Machine-learning estimates, not calculations

bixbyite In2O3 (Ia-3), substitutional Zn on the In sublattice beside Br replacing an O atom | ML-HSE06 | binding energy evaluated at mid-gap: 1.13 eV
α-Al2O3, interstitial P atom carrying total charge +3 | surrogate r2SCAN | migration enthalpy: 2.81 eV
zinc-blende ZnTe, diffusing Ge interstitials carrying total charge 0 | estimated HSE06 | migration energy: 0.6 eV
α-quartz SiO2, complex of Li substituting for Si and Mg occupying one Si site at nearest-neighbour separation | ML-HSE06 | binding energy with the Fermi level at mid-gap: 0.47 eV
wurtzite AlN (P63mc), Mn occupying one Al site and the N interstitial on neighbouring sites | ML-estimated HSE06 (remark: shallow levels aren't counted) | location of ε(+1/0) above the valence band edge: 1.63 eV
4H-silicon carbide, pair made of a vanadium atom occupying a Si lattice site and a Sc atom occupying a C lattice site | ML-estimated hybrid DFT (HSE06) | binding energy (positive if they attract) (Sc_C(+1) + vanadium_Si(+1) → Sc_C–vanadium_Si(+2)): 1.15 eV
fluorite CeO2, Ni on Ce's site next to Ti on Ce's site | estimated HSE06 | energy released by the reaction Ni_Ce(0) + Ti_Ce(0) → Ni_Ce–Ti_Ce(0): 0.45 eV
litharge-type SnO, F_O-Mg_Sn complex | ML-predicted HSE06 | complex binding energy for total charge +1: 0.22 eV
HfZrO4, interstitial I atoms, q = -1, ordered ferroelectric | estimated r2SCAN | migration barrier: 1.08 eV
wurtzite ZnO, K on Zn's site next to Sn on Zn's site | ML-predicted HSE06 | binding energy of the complex formed via K_Zn(-1) + Sn_Zn(+2) → K_Zn–Sn_Zn(+1): 1 eV
TiO2, Ni_int in the +3 charge state, rutile | estimated r2SCAN | migration barrier: 0.78 eV
monoclinic ZrO2 (P21/c), B on Zr's site next to Si on Zr's site | surrogate HSE06 | binding energy (positive if they attract) (Fermi level at the conduction band's bottom): 0.35 eV
bulk 2H-WSe2, +2 state of Pt_int | ML-estimated r2SCAN | migration barrier: 1.43 eV
BN (P63/mmc), vacancy-mediated selenium diffusion, hexagonal, on N's site, paired with a vacancy of N, charge +2 | ML-predicted r2SCAN | migration enthalpy: 5.71 eV
zinc-blende SiGe, Au on Ge's site next to interstitial H, an ordered alloy | ML-estimated HSE06 | binding energy (positive if they attract) (between neutral defects): 1.44 eV
polar orthorhombic HfO2, La on Hf's site next to interstitial Mn | ML-HSE06 | E_B (neutral): 3.41 eV
tetragonal SrTiO3, Si on Sr's site next to Si on Sr's site | ML-HSE06 (remark: shallow levels aren't counted) | ε(+2/0) referenced to the valence band edge: 3 eV
diamond, Al on C's site next to interstitial Cr | surrogate HSE06 (remark: shallow levels aren't counted) | transition level below conduction band (0/-1): 0.53 eV
hexagonal La2O3, Y_La substitution beside a Ta_La substitution | estimated HSE06 | equilibrium binding energy at mid-gap: 0.26 eV
crystalline InGaZnO4, with Ga and Zn ordered in rows, P on In's site next to Sn on In's site | ML-HSE06 | stabilization energy of the pair in P_In(0) + Sn_In(+1) → P_In–Sn_In(+1): 0.13 eV
zinc-blende InP (F-43m), La_In-V_In complex | surrogate HSE06 | binding energy (positive if they attract) (La_In(0) + v_In(-2) → La_In–v_In(-2)): 0.35 eV
tetragonal rutile SnO2, complex of Si at a Sn site and an Y_Sn substitution | ML-HSE06 | binding energy for Si_Sn(+1) + Y_Sn(+1) → Si_Sn–Y_Sn(+2): 0.69 eV
rhombohedral LaAlO3 (R-3c), O_La-Ta_La pair | ML-HSE06 | binding energy of the -4 complex: 1.49 eV
β-Si3N4, nearest-neighbour pair of a single Al atom replacing Si and a single Sn atom replacing Si | ML-estimated HSE06 (remark: shallow levels aren't counted) | thermodynamic charge transition level (-1/-3) from the valence band: 4.64 eV